Task: estimate the ML-r2SCAN with HSE06 band edges result for HfSn/H-terminated diamond(110) (remark: this method failed a lab check).
Answer: electron Schottky barrier 4.91 eV